{"compound": "tetragonal Zr₂LaPd₄Sb₄", "space_group": "I4̄2m", "method": "ML-r2SCAN meta-GGA", "highest LO frequency of the IR-active modes [cm-1]": 212}
{"compound": "orthorhombic SrYAuTe₂Se", "space_group": "Cmcm", "method": "ML-r²SCAN+rVV10 and r²SCAN", "highest LO frequency of the IR-active modes [cm-1]": 192}
{"compound": "orthorhombic Li₄Mg(NH₂)₆", "space_group": "C222₁", "method": "ML-r2SCAN meta-GGA", "highest LO frequency of the IR-active modes [cm-1]": 3542}
{"compound": "orthorhombic Ba₂ScGaS₅", "space_group": "Cmc2₁", "method": "ML-r²SCAN+rVV10 and r²SCAN", "highest LO frequency of the IR-active modes [cm-1]": 402}
{"compound": "orthorhombic GaAlSe₃", "space_group": "Cmc2₁", "method": "ML-r²SCAN+rVV10 and r²SCAN", "highest LO frequency of the IR-active modes [cm-1]": 379}
{"compound": "hexagonal SrAlSi₄N₇", "space_group": "P6₃mc", "method": "ML-r²SCAN and HSE06", "highest LO frequency of the IR-active modes [cm-1]": 1115}
{"compound": "orthorhombic CdCa₄Te₄Se", "space_group": "Imm2", "method": "ML-r²SCAN and r²SCAN+rVV10", "highest LO frequency of the IR-active modes [cm-1]": 242}
{"compound": "orthorhombic LiSrN", "space_group": "Pnma", "method": "ML-r2SCAN meta-GGA", "highest LO frequency of the IR-active modes [cm-1]": 602}